| compound | symmetry | system | theory | remark | result |
|---|---|---|---|---|---|
| orthorhombic Sr4Ca2Cu3Si3 | Cmc21, no. 36 | (1 1 0) face | ML-r2SCAN | - | surface formation energy 0.63 J/m² |
| amorphous SiSrON (24.4 at.% Si, 17 at.% Sr, 43.9 at.% O and 14.6 at.% N) | - | - | an ML model of a learned potential | - | specific mass 3.49 g/cm3 |
| tetragonal FeSiSbO6 | P42nm, no. 102 | - | ML-r2SCAN+U | - | effective hole mass 1.63 m0 |
| AlGaSb (Al fraction 0.5625)/In0.8125Ga0.1875As0.4375Sb0.5625 heterojunction grown on InAs(001) | - | - | ML-HSE06 with spin–orbit coupling | this method failed a lab check | band offset VBM(Al0.5625Ga0.4375Sb) − VBM(In0.8125Ga0.1875As0.4375Sb0.5625) -0.13 eV |
| Na2MgSiTe4 | C2/c | (001) surface | ML-r2SCAN+rVV10 | - | surface formation energy 0.31 J/m² |
| Pt2MgCd | R-3m | (10-14) surface | ML-r2SCAN+rVV10 | - | work function 4.37 eV |
| rhombohedral Y4In3CoSi3Te9Se3 | R-3, no. 148 | - | ML-HSE06 | - | estimated band gap 1.07 eV |
| monoclinic CuBOS | Cc, no. 9 | point defect Be_B | ML-r2SCAN with HSE06 band edges | further charges may be stable | acceptor ionization energy (0/1-) 0.27 eV |
| HfV–SiO2 interface | - | - | ML-r2SCAN | a learned potential made the glass; this method failed a lab check | effective work function of the metal on the dielectric 3.66 eV |
| arsenene monolayer supported on Ti(0001) | - | - | ML-r2SCAN+rVV10 | - | unrelaxed work of separation W_sep 4.20 J/m² |
| Ca2PdO4 | Pbam | N on O's site | ML-r2SCAN with HSE06 band edges | further charges may be stable | acceptor ionization energy (0/1-) 2.00 eV |
| monoclinic Zr2Ti2N3 | C2/m, no. 12 | (1 0 1) face | ML-RPBE | - | E_ads of CO (RPBE) -2.41 eV |
| AlPSb (Sb fraction 0.75)/GaAsSb (Sb fraction 0.6875) heterojunction grown on In0.5625Ga0.4375As(001) | - | - | ML-HSE06 with spin–orbit coupling | this method failed a lab check | band offset VBM(AlP0.25Sb0.75) − VBM(GaAs0.3125Sb0.6875) -0.44 eV |
| hexagonal Sr4Pb5 | P63/mmc, no. 194 | - | ML-r2SCAN | - | bulk modulus B_0 31.6 GPa |
| tetragonal LiNaEuTaO5 | P4/nmm, no. 129 | - | ML-r2SCAN | - | effective hole mass 5.2 m0 |
| orthorhombic V7InS14O2 | Pmmm, no. 47 | (1 0 3) face | ML-r2SCAN | - | surface formation energy 0.26 J/m² |
| orthorhombic Ge2ON2(110) deposited on rhombohedral Ba2BiSbO6(01-12) | - | - | ML-r2SCAN+rVV10 with HSE06 band edges | - | band offset VBM(Ge2ON2) − VBM(Ba2BiSbO6) -1.75 eV |
| triclinic Ba6Ta2O11 | P1, no. 1 | - | ML-r2SCAN | - | effective hole mass 10.2 m0 |
| SrCuGe2O6 | C2/c | (22-1) surface | ML-r2SCAN | - | surface formation energy 0.84 J/m² |
| amorphous silicon lanthanum boron oxide (La/(Si+La+B) = 0.2, B/(Si+La+B) = 0.05) | - | - | ML-r2SCAN with HSE06's shift | a learned potential made the glass; this method failed a lab check | estimated Tauc gap 6.59 eV |
| tetragonal MgHf2MnGd2Al2 | P-4m2, no. 115 | - | ML-r2SCAN | - | plasma energy ħω_p 2.46 eV |
| inverse spinel magnesium aluminate | P4122, no. 91 | (1 1 0) face, from the bulk band edges | ML-r2SCAN | - | ionisation energy 6.78 eV |
| post-aragonite barium carbonate | - | point defect K_Ba | ML-r2SCAN with HSE06 band edges | further charges may be stable | acceptor ionization energy (0/1-) 1.24 eV |
| monoclinic Bi2SiAlO6 | P21/c, no. 14 | - | ML-r2SCAN | - | modulus of rigidity 83 GPa |